Ba2LaSbO6 (I-43m)
functional: ML-r2SCAN
average electron effective mass: 0.51 m_0

Bi3Se4 (Fd-3m)
functional: ML-r2SCAN
B_0: 48.7 GPa

glassy Mg-Nb-Lu-O (cation ratio Mg:Nb:Lu = 76:12:12)
functional: ML-r2SCAN+rVV10
remark: a learned potential made the glass
Young's modulus (Y): 122 GPa

Ta2TiSe2S4 (P-3m1)
functional: ML-HSE06
estimated bandgap energy: 0.00 eV

glassy Al-Mg-Si-O (cation ratio Al:Mg:Si = 85:8:7)
functional: ML-r2SCAN
remark: a learned potential made the glass
ΔE_f: -3.08 eV atom⁻¹

SrAgAuSnS4 (C2)
functional: ML-r2SCAN+rVV10
remark: without LO-TO splitting
ω_max(Γ): 361 cm-1

glassy C-Si-O (24 at.% Si and 8 at.% O, balance C, ρ = 2.133 g/cm³)
functional: ML-r2SCAN+rVV10
remark: a learned potential made the glass
energy of formation: 0.19 eV atom⁻¹

Ca2VO4Cl (Pbcm), Va_{V} defect
functional: ML-r2SCAN with HSE06 band edges
remark: further charges may be stable
acceptor ionization energy (0/-): 2.96 eV

Ba2Sn4SbN3 (C2/m)
functional: ML-r2SCAN
formation energy from the elements: -0.41 eV atom⁻¹

Ca2Nb3CuIrN5 (103) surface (P4mm)
functional: ML-PBEsol
electron work function: 3.48 eV

UO2(TeO3) (P2_1/m)
functional: ML-r2SCAN+rVV10
m_h*: 2.57 m_0

LiMg14Ni4TcO20 (11-1) surface (P2_1/m)
functional: an ML model of the study of adsorption in HSE06 (starting from r2SCAN's structures)
E_ads of H2O (HSE06): -0.74 eV

Sr3In4Ir3 (Fm-3m)
functional: ML-r2SCAN
shear modulus: 33.3 GPa

CsMgInAs2 (C2/m)
functional: ML-r2SCAN+rVV10
estimated bandgap energy: 1.01 eV

Co4Ni5 (I4/mmm)
functional: ML-r2SCAN
plasma frequency ω_p: 6.51 eV

Ta12O29 (C2/m)
functional: ML-r2SCAN
plasma frequency ω_p: 1.43 eV

ScPt(110) deposited on Ga2AsP(001) [zincblende (100)], fit 2
functional: ML-r2SCAN+rVV10 with HSE06 band edges
remark: this method failed a lab check
Schottky barrier Φ_n: 0.99 eV

ZnO(10-10) covered by Zr5Pb3
functional: ML-r2SCAN
interface energy per unit area: -2.43 J/m^2

RuSeO (R3)
functional: ML-HSE06
estimated bandgap energy: 1.05 eV

In2AsP(001) covered by ZrOs2
functional: ML-r2SCAN
interface energy per unit area: 0.32 J/m^2

Cu (Fm-3m), Pd in dilute solid solution
functional: ML-r2SCAN
solution energy relative to the elemental solute: -0.33 eV

CsBe2H5 (P-3)
functional: ML-r2SCAN
average electron effective mass: 0.87 m_0

MnPd2Au9 (P4/mmm)
functional: ML-r2SCAN
plasma frequency ω_p: 5.92 eV

AlTi4N3(0001) deposited on CdAs2(110)
functional: ML-r2SCAN+rVV10 with HSE06 band edges
remark: this method failed a lab check
Schottky barrier Φ_n: 0.08 eV